Machine-learned estimates follow: all values approximate what the named method would give, and none is a calculation or measurement. Some random noise has been added.

Evaluating the defect-defect binding energy for the 1NN complex of the Na_Ge substitutional defect with the Se-on-Si substitution in SiGe (remark: all defects neutral) with estimated HSE06 gives 2.6 eV.
For a system consisting of Pd2Si(11-21) (Fe2P structure) covered first with O at an areal density of 8.5 nm^-2 and then with Hf(0001) (remark: not checked against measurements), the estimated r2SCAN relaxed work of separation (cost per unit area of detaching the film, with the impurity on the more favourable face) is 1.8 J/m².
[estimated HSE06] The pair binding energy (energy of the isolated neutral defects minus that of the neutral pair) for Ti on the B sublattice immediately neighbouring N at an interstitial site in zinc-blende BAs is about 2.6 eV.
In estimated HSE06, the interstitial detachment energy (cost of moving the added interstitial far from the cluster, all species neutral) associated with interstitial B added to the vacancy-dopant cluster Sb2V in germanium is about 4.3 eV.
For reference, the estimated HSE06 interstitial trapping energy (energy before capture minus energy after, neutral charge states throughout) for an interstitial Zn atom bound to a vacancy with one Al on neighbouring lattice sites in silicon is 3.99 eV.
The entry for Ca at a site normally held by Ge next to vanadium substituting for Ge in germanium (remark: all defects neutral) records the estimated HSE06 defect-defect binding energy as 2.1 eV.
Going by estimated HSE06, the neutral-pair binding energy for the 1NN complex of a single Pt interstitial with a single Hf interstitial in germanium should be 1.0 eV.
For the TiN(001)-on-NbB(010) (CrB structure) interface carrying 7.2e14 atoms/cm² of N (remark: this method has passed no lab check, and failed one on pairs that react), we find the estimated r2SCAN+rVV10 work of separation (relaxed, with the impurity staying on whichever surface gives the lower energy) to be 0.95 J/m2.
For the neutral complex binding energy for the 1NN complex of substitutional In on the La site with interstitial Ni in La2O3 (P-3m1), the estimated HSE06 value is 1.49 eV.
For In on the Si sublattice and Cr at an interstitial site on neighbouring sites in Si (Fd-3m), the estimated HSE06 neutral binding energy (referenced to the two isolated neutral defects, positive if pairing is favoured) is 1.65 eV.
For the pair dissociation energy (energy needed to split the neutral pair into isolated neutral defects) for the first-neighbour pair formed by Hf at a site normally held by Si and the Ba_Si substitutional defect in SiGe, the estimated HSE06 value is about 1.1 eV.
For the defect-pair binding energy of Mn at an interstitial site adjacent to one Fe atom in an interstitial position in anatase TiO2 (remark: all defects neutral), estimated HSE06 yields about 0.2 eV.
Using estimated HSE06, we find that the attachment energy (one extra neutral interstitial joining a neutral cluster, positive if bound) for an extra Ag atom between lattice sites trapped by the vacancy-dopant cluster Sb2V in Ge is 2.8 eV.
Based on estimated r2SCAN, the interface segregation energy for substitutional P in the interfacial region of Ca (fcc)/Si(110) (remark: an idealized interface) is estimated at -1.3 eV.
